Machine-learning estimates, not calculations

wurtzite aluminum nitride (P6₃mc, no. 186), molybdenum-sulfur pair (MoAl–SN); ML-HSE (remark: shallow levels aren't counted); transition level below conduction band (-1/-2) 0.17 eV
cubic indium oxide, silver-beryllium pair (AgIn–BeIn); estimated HSE (remark: shallow levels aren't counted); transition level below conduction band (+1/0) 1.75 eV
m-hafnium oxide, iodine-strontium pair (IO–SrHf); ML-estimated HSE (remark: shallow levels aren't counted); transition level below conduction band (+1/-1) 3.94 eV
diamond cubic Si (Fd-3m), Au on Si's site next to Pd on Si's site; ML-predicted HSE (remark: shallow levels aren't counted); transition level below conduction band (-1/-2) 0.06 eV